Neural-network predictions for known or invented materials (not simulated directly).

ML-r2SCAN+U predicts that Sr2V2O7 (P-1) has a hole mass of 11.0 mₑ.

ML-r2SCAN+rVV10 gives HgHBr<sub>2</sub> (C2/m, no. 12) a hole mass of 1.29 mₑ.

ML-r2SCAN gives Rb<sub>4</sub>ReO<sub>4</sub> (C2/m, no. 12) a hole mass of 16.1 mₑ.

ML-r2SCAN predicts that Rb2ZrW3O12 (Pmm2) has a hole mass of 2.99 mₑ.

ML-r2SCAN+rVV10 predicts that Sr<sub>2</sub>MgSe<sub>3</sub> (Pnma, no. 62) has a hole mass of 1.12 mₑ.

ML-r2SCAN gives Ag8TiS6 (Pmn21) a hole mass of 1.80 mₑ.

ML-r2SCAN+rVV10 gives GdAuTe<sub>2</sub> (P3m1, no. 156) a hole mass of 0.41 mₑ.

ML-r2SCAN+rVV10 predicts that Nb2Se2IBr (Imm2) has a hole mass of 5.4 mₑ.

ML-r2SCAN+rVV10 gives C<sub>19</sub>H<sub>12</sub>O<sub>2</sub>S<sub>2</sub> (C2/c, no. 15) a hole mass of 6.8 mₑ.

ML-r2SCAN+rVV10 gives Rb<sub>2</sub>Si<sub>2</sub>S<sub>5</sub> (C2/c, no. 15) a hole mass of 5.1 mₑ.

ML-r2SCAN+rVV10 gives LaCuS<sub>2</sub> (I4/mmm, no. 139) a hole mass of 1.02 mₑ.

ML-r2SCAN predicts that Ca<sub>5</sub>ZnO<sub>6</sub> (C2/m, no. 12) has a hole mass of 3.6 mₑ.

ML-r2SCAN predicts that Sr<sub>2</sub>LaScO<sub>5</sub> (C2, no. 5) has a hole mass of 2.90 mₑ.

ML-r2SCAN gives Rb<sub>4</sub>YAs<sub>3</sub>Se<sub>5</sub>S<sub>6</sub> (P2<sub>1</sub>, no. 4) a hole mass of 2.60 mₑ.

ML-HSE06 with spin-orbit coupling where it matters, averaged at 300 K, over all directions predicts that Mg<sub>3</sub>Be<sub>2</sub>Se<sub>5</sub> (I-4m2, no. 119) has an average hole effective mass (HSE06) of 0.92 mₑ.

ML-r2SCAN gives K<sub>3</sub>IrF<sub>6</sub> (Immm, no. 71) a hole mass of 20.8 mₑ.

ML-r2SCAN+rVV10 predicts that Cs<sub>2</sub>TcI<sub>6</sub> (Fm-3m, no. 225) has a hole mass of 1.17 mₑ.

ML-r2SCAN+rVV10 gives BaSn<sub>3</sub>S<sub>4</sub> (Cm, no. 8) a hole mass of 0.53 mₑ.

ML-r2SCAN gives KNaZnO2 (C2/c) a hole mass of 4.0 mₑ.

ML-r2SCAN+rVV10 gives Cs<sub>10</sub>Bi<sub>2</sub>Sb<sub>3</sub>H<sub>5</sub> (C2/c, no. 15) a hole mass of 3.6 mₑ.

ML-r2SCAN+rVV10 gives Na2Si(OH)6 (P-3m1) a hole mass of 5.6 mₑ.

ML-HSE06 with spin-orbit coupling where it matters, averaged at 300 K, over all directions predicts that Cu<sub>2</sub>InAlTe<sub>4</sub> (I-4, no. 82) has an average hole effective mass (HSE06) of 0.47 mₑ.

ML-r2SCAN predicts that YAg<sub>2</sub>O<sub>4</sub> (C2/c, no. 15) has a hole mass of 7.4 mₑ.

ML-r2SCAN+rVV10 predicts that Ca<sub>3</sub>SI<sub>3</sub>Br (P2<sub>1</sub>/m, no. 11) has a hole mass of 1.61 mₑ.

ML-r2SCAN+rVV10 gives Cs2Ag2PaTe4 (C2/m) a hole mass of 6.3 mₑ.

ML-r2SCAN+rVV10 gives Mg<sub>4</sub>AlGa<sub>7</sub>Cl<sub>32</sub> (C2/c, no. 15) a hole mass of 17.8 mₑ.

ML-r2SCAN+rVV10 gives CePO<sub>4</sub> (P-1, no. 2) a hole mass of 40 mₑ.

ML-r2SCAN gives LaTiOSe<sub>2</sub> (C2/m, no. 12) a hole mass of 4.1 mₑ.

ML-r2SCAN+rVV10 gives C<sub>12</sub>H<sub>19</sub>Si (P-1, no. 2) a hole mass of 6.0 mₑ.

ML-r2SCAN gives Ac<sub>2</sub>TiO<sub>5</sub> (Pnma, no. 62) a hole mass of 2.96 mₑ.

ML-r2SCAN predicts that Y<sub>2</sub>Mo<sub>3</sub>N<sub>6</sub> (P6<sub>3</sub>mc, no. 186) has a hole mass of 0.93 mₑ.

ML-r2SCAN gives Li5GaF8 (Cmmm) a hole mass of 7.1 mₑ.